Estimated by a model fitted to DFT

When the TiSi2(010) (Cmcm)/fcc Ag(100) interface is calculated with estimated r²SCAN+rVV10, the W_sep is 2.36 J/m^2.

We ran estimated r²SCAN+rVV10 on the tetragonal MoO2(100)/tetragonal Ca2ZnN2(001) interface (remark: this method failed a lab check: work of separation) and found that its W_sep is 1.06 J/m^2.

We ran estimated r²SCAN+rVV10 on Ni(111) on VSi2(11−21) (C40 structure) (remark: this method has passed no lab check, and failed one on pairs that react) and found that its W_sep is 4.78 J/m^2.

When the hexagonal Zr5Si3(0001)/fcc Rh(110) interface is calculated with estimated r²SCAN+rVV10, the W_sep is 5.77 J/m^2.

We ran estimated r²SCAN+rVV10 on Fm-3m Pb(111) on I-42d ZnSnSb2(100) (remark: this method failed a lab check: work of separation) and found that its W_sep is 0.66 J/m^2.

When Fm-3m Ir2P(111) on R-3m KLaTe2(10-14) is calculated with estimated r²SCAN+rVV10 (remark: this method failed a lab check: work of separation), the W_sep is 1.34 J/m^2.

We ran estimated r²SCAN+rVV10 on the tetragonal ZrSiS(001)/bcc W(110) interface and found that its W_sep is 2.18 J/m^2.

We ran estimated r²SCAN+rVV10 on the chalcopyrite CaGeN2(001)/tetragonal XeF2(101) interface and found that its W_sep is 1.33 J/m^2.

When CoAl(110) deposited on orthorhombic perovskite-structured LaGaO3(100) is calculated with estimated r²SCAN+rVV10 (remark: this method failed a lab check: a work of adhesion's change between two substrates), the W_sep is 1.67 J/m^2.

When the rhombohedral KErS2(0001)/orthorhombic Sr3As4(010) interface is calculated with estimated r²SCAN+rVV10, the W_sep is 0.58 J/m^2.

We ran estimated r²SCAN+rVV10 on the hexagonal TaB2(10-11)/cubic RbGeI3(100) interface (remark: this method failed a lab check: work of separation) and found that its W_sep is 0.67 J/m^2.

We ran estimated r²SCAN+rVV10 on the trigonal NiTe2(0001)/trigonal Pd3P2S8(0001) interface (remark: this method failed a lab check: work of separation) and found that its W_sep is 0.17 J/m^2.

We ran estimated r²SCAN+rVV10 on the tetragonal FeNi(101)/rhombohedral KLaS2(10-14) interface (remark: this method failed a lab check: work of separation) and found that its W_sep is 1.27 J/m^2.

When the fcc Cu(111)/cubic Cs2PbCl6(111) interface is calculated with estimated r²SCAN+rVV10 (remark: this method failed a lab check: work of separation), the W_sep is 1.34 J/m^2.

When the cubic Ba3SnO(110)/cubic Mg2Ge(110) interface is calculated with estimated r²SCAN+rVV10 (remark: this method failed a lab check: work of separation), the W_sep is 0.84 J/m^2.

We ran estimated r²SCAN+rVV10 on the pyrochlore Gd2Sn2O7(110)/cubic SrF2(110) interface and found that its W_sep is 0.79 J/m^2.

When the L12 Ni3Si(110)/rhombohedral Al2O3(11-23) interface is calculated with estimated r²SCAN+rVV10 (remark: this method failed a lab check: work of separation), the W_sep is 2.23 J/m^2.

We ran estimated r²SCAN+rVV10 on F-43m CdSe(110) on I4/mmm Bi2O2Se(103) and found that its W_sep is 0.62 J/m^2.

When Immm V3B4(001) on F-43m CdS(110) is calculated with estimated r²SCAN+rVV10 (remark: this method failed a lab check: work of separation), the W_sep is 2.04 J/m^2.

We ran estimated r²SCAN+rVV10 on the cubic TaIr3(111)/hexagonal Nb2GaC(0001) interface and found that its W_sep is 5.77 J/m^2.

We ran estimated r²SCAN+rVV10 on C2/m NbSb2(001) on Imma BaPbO3(121) (remark: this method failed a lab check: work of separation) and found that its W_sep is 4.16 J/m^2.

We ran estimated r²SCAN+rVV10 on the cubic SrHg(111)/hexagonal LaZn5(11-21) interface and found that its W_sep is 1.64 J/m^2.

When the hexagonal PdTe(10-10)/cubic NaF(100) interface is calculated with estimated r²SCAN+rVV10 (remark: this method failed a lab check: work of separation), the W_sep is 0.2 J/m^2.

We ran estimated r²SCAN+rVV10 on C2/c Ta6S(100) on F-43m GaP(110) (remark: this method failed a lab check: work of separation) and found that its W_sep is 2.33 J/m^2.

When the tetragonal K2PtCl4(111)/α-Mg3Sb2(0001) interface is calculated with estimated r²SCAN+rVV10, the W_sep is 0.44 J/m^2.

We ran estimated r²SCAN+rVV10 on R-3 In6WO12(0001) on Fm-3m K2Se(111) and found that its W_sep is 0.49 J/m^2.

We ran estimated r²SCAN+rVV10 on the β-W(100)/cubic Si(110) interface (remark: this method failed a lab check: work of separation) and found that its W_sep is 4.31 J/m^2.

We ran estimated r²SCAN+rVV10 on the cubic CoSi2(111)/monoclinic Cu2SnS3(010) interface (remark: this method failed a lab check: work of separation) and found that its W_sep is 1.44 J/m^2.

We ran estimated r²SCAN+rVV10 on P-3m1 Ta2C(0001) on I4/mmm Rb2HgO2(101) (remark: this method failed a lab check: work of separation) and found that its W_sep is 0.31 J/m^2.

We ran estimated r²SCAN+rVV10 on the tetragonal TlInSe2(211)/cubic InP(100) interface and found that its W_sep is 0.77 J/m^2.

We ran estimated r²SCAN+rVV10 on the rutile IrO2(110)/tetragonal InGaSb2(100) [zincblende (110)] interface (remark: this method failed a lab check: work of separation) and found that its W_sep is 1.9 J/m^2.

When the tetragonal Nb4O5(101)/rhombohedral KHoS2(0001) interface is calculated with estimated r²SCAN+rVV10 (remark: this method failed a lab check: work of separation), the W_sep is 0.87 J/m^2.